These calculated values have been blurred a little, so none is exact

{"formula": "wurtzite AlN", "case": "B on Al's site next to Ge on Al's site", "xc": "approximate HSE06", "pair binding energy at total charge +1 [eV]": 0.27}
{"formula": "monoclinic ZrO2", "sg": "P21/c", "case": "Ca on Zr's site next to Cl on O's site", "xc": "approximate HSE06", "remark": "the host may rearrange around Ca_Zr–Cl_O(+3); Ca_Zr–Cl_O(+3) may not be converged; the host may rearrange around Ca_Zr(0); the host may rearrange around Cl_O(+3)", "binding energy at E_F = the host's own trapped hole's level [eV]": 1.03}
{"formula": "α-quartz SiO2", "case": "nearest-neighbor pair of magnesium on the silicon site and a hafnium atom occupying a silicon site", "xc": "approximate HSE06", "remark": "the host may rearrange around Hf_Si–Mg_Si(0); the host may rearrange around Mg_Si(0)", "binding energy of the neutral pair [eV]": 1.7}
{"formula": "rutile SnO2", "sg": "P42/mnm", "case": "Al on Sn's site next to Ga on Sn's site", "xc": "approximate HSE06", "remark": "the host may rearrange around Al_Sn–Ga_Sn(+1); a lower state of Al_Sn–Ga_Sn(+1) may be missing", "binding energy (attraction positive) for Al_Sn(0) + Ga_Sn(+1) → Al_Sn–Ga_Sn(+1) [eV]": 0.97}
{"formula": "monoclinic HfO2", "case": "one Ba atom in place of a host Hf atom with the Lu-on-Hf substitution as its nearest neighbour", "xc": "approximate HSE06", "remark": "the host may rearrange around Ba_Hf–Lu_Hf(0); the host may rearrange around Ba_Hf–Lu_Hf(-1)", "transition level above valence band (0/-1) [eV]": 0.97}
{"formula": "alpha-Al2O3", "case": "1NN complex of the Cl-on-O substitution with the La-on-Al substitution", "xc": "approximate HSE06", "binding energy associated with Cl_O(+1) + La_Al(+1) → Cl_O–La_Al(+2) [eV]": 1.12}
{"formula": "c-In2O3", "case": "N on O's site next to Sn on In's site", "xc": "approximate HSE06", "binding energy at E_F = the conduction band's bottom [eV]": 0.8}
{"formula": "tetragonal SrTiO3", "case": "single La atom replacing Sr paired with one La atom in place of a host Sr atom at nearest-neighbour distance", "xc": "approximate HSE06", "remark": "sensitive to the host's soft mode; the perfect host can distort, which the reference lacks", "binding energy at E_F = mid-gap [eV]": -0.29}
{"formula": "zinc-blende GaP", "case": "Si at a site normally held by Ga in the first coordination shell of the Si-on-Ga substitution", "xc": "approximate HSE06", "binding energy with the Fermi level at mid-gap [eV]": -0.06}
{"formula": "cubic Sc2O3", "sg": "Ia-3", "case": "Si_Sc-Zr_Sc pair", "xc": "approximate HSE06", "ε(+2/+1) − E_V [eV]": 4.73}
{"formula": "orthorhombic Si2N2O", "case": "nearest-neighbor pair of a H atom at an interstitial site and a vacant O site", "xc": "approximate HSE06", "binding energy evaluated at the conduction band's bottom [eV]": -0.27}
{"formula": "cuprite Cu2O", "case": "H_i-H_i complex", "xc": "approximate HSE06", "remark": "the host may rearrange around H_i–H_i(-2); the host may rearrange around H_i(-1)", "charge-conserving binding energy for H_i(-1) + H_i(-1) → H_i–H_i(-2) [eV]": 0.43}
{"formula": "cubic BAs", "case": "Si_B-H_i pair", "xc": "approximate HSE06", "E_B (neutral) [eV]": 1.58}
{"formula": "zinc-blende AlAs", "case": "oxygen substituting for arsenic next to oxygen in place of one arsenic atom", "xc": "approximate HSE06", "remark": "the host may rearrange around O_As–O_As(0); the host may rearrange around O_As–O_As(-2)", "transition level above valence band (0/-2) [eV]": 1.97}
{"formula": "germanium", "case": "Si_Ge substitution paired with a vacant Ge site", "xc": "approximate HSE06", "binding energy (positive if they attract) (Si_Ge(0) + v_Ge(-2) → Si_Ge–v_Ge(-2)) [eV]": -0.3}
{"formula": "YF3", "sg": "Pnma", "case": "migration of interstitial K, orthorhombic, charge +1", "xc": "approximate r2SCAN", "long-range migration barrier (along [0 1 0]) [eV]": 0.44}